{"compound": "BaPo2O2(BO3)2", "space_group": "R-3m, no. 166", "method": "ML-r²SCAN, of the electrons alone, at long wavelengths", "refr. index": 2.11}
{"compound": "Sc3TaO7", "space_group": "C2221, no. 20", "method": "ML-hybrid DFT (HSE06)", "refr. index": 2.06}
{"compound": "Na2Ni2Co3AlO12", "space_group": "P31m", "method": "ML-r²SCANh, of the electrons alone, at long wavelengths", "refr. index": 2.46}
{"compound": "ScMnMgSe3", "space_group": "Cm, no. 8", "method": "ML-hybrid DFT (HSE06)", "refr. index": 2.71}
{"compound": "VHg3At3", "space_group": "P4/mmm, no. 123", "method": "ML-HSEsol, of the electrons alone, at long wavelengths", "refr. index": 2.92}
{"compound": "DyFe3(GaO3)4", "space_group": "R32", "method": "ML-r²SCAN+U and HSE06", "refr. index": 2.12}
{"compound": "CuHAsO4", "space_group": "R-3, no. 148", "method": "ML-hybrid DFT (HSE06)", "refr. index": 1.67}
{"compound": "SrLa2Ta2O3N4", "space_group": "Cmc21, no. 36", "method": "ML-DFT (r2SCAN)", "refr. index": 2.62}